# Values estimated by a neural network for materials that may not exist (not calculations)

Task: estimate the ML-r2SCAN result for PuS (space group Cmcm).
Answer: interband ε<sub>2</sub> at 3 eV 4.93

Q: What does ML-r2SCAN give for Sn3Pt2P4 (space group C2/m)?
A: The interband ε<sub>2</sub> at 3 eV is 18.8.

Task: estimate the ML-r2SCAN result for La<sub>2</sub>MgPt<sub>2</sub> (space group P4/mbm).
Answer: interband ε<sub>2</sub> at 3 eV 11.4

Q: What does ML-r2SCAN give for Ca<sub>3</sub>Pt<sub>2</sub>Ga<sub>4</sub> (space group C2/m)?
A: The interband ε<sub>2</sub> at 3 eV is 8.1.

Q: What does ML-r2SCAN give for LaHgSbF (space group P4/nmm)?
A: The interband ε<sub>2</sub> at 3 eV is 14.9.

Task: estimate the ML-r2SCAN result for YPd2Ga3 (space group P6/mmm).
Answer: interband ε<sub>2</sub> at 3 eV 11.0

Task: estimate the ML-r2SCAN result for AgAu<sub>4</sub>Zn<sub>2</sub>Rh (space group R-3m).
Answer: interband ε<sub>2</sub> at 3 eV 9.3

Task: estimate the ML-r2SCAN result for YTiW<sub>2</sub> (space group P4/mmm).
Answer: interband ε<sub>2</sub> at 3 eV 16.8

Q: What does ML-r2SCAN give for La2CoRh (space group P21/m)?
A: The interband ε<sub>2</sub> at 3 eV is 15.6.

Task: estimate the ML-r2SCAN result for La<sub>2</sub>Rh<sub>4</sub>Al<sub>3</sub>Sb (space group P-4m2).
Answer: interband ε<sub>2</sub> at 3 eV 11.6

Q: What does ML-r2SCAN give for Y<sub>3</sub>Pd<sub>2</sub>PtGa<sub>3</sub> (space group P-62m)?
A: The interband ε<sub>2</sub> at 3 eV is 12.2.

Task: estimate the ML-r2SCAN result for Zr<sub>6</sub>GeP<sub>2</sub>N<sub>3</sub> (space group I-42m).
Answer: interband ε<sub>2</sub> at 3 eV 11.8